Surrogate-model predictions

[surrogate r2SCAN] bulk hexagonal BN, La on interstitial sites in charge state +1: migration barrier = 0.4 eV
[ML-predicted HSE06] diamond, complex of B in place of one C atom and Pt at a C site (remark: shallow levels aren't counted): transition level above valence band (-2/-3) = 5.24 eV
[estimated HSE06] monoclinic ZrO2, extra Mn atom between lattice sites as a nearest neighbour of a single Cl atom replacing O: binding energy (positive if they attract) (Cl_O(+1) + Mn_i(+1) → Cl_O–Mn_i(+2)) = -0.01 eV
[ML-HSE06] 4H-SiC, germanium at a carbon site beside fluorine at a carbon site: neutral binding energy = 1.12 eV
[ML-HSE06] zinc-blende GaAs, In occupying one Ga site paired with As substituting for Ga at nearest-neighbour distance: binding energy (positive if they attract) (between neutral defects) = 0.08 eV
[ML-predicted r2SCAN] polar orthorhombic HfO2, mobile interstitial Si with charge +2: activation energy for migration = 1.76 eV
[ML-estimated HSE06] β-Si3N4, Zn atom occupying a Si site paired with interstitial Be: binding energy in the neutral charge state = 8.07 eV
[estimated HSE06] bixbyite In2O3 [Ia-3], F on O's site next to interstitial O: binding energy (positive if they attract) (F_O(+1) + O_i(-2) → F_O–O_i(-1)) = 1.88 eV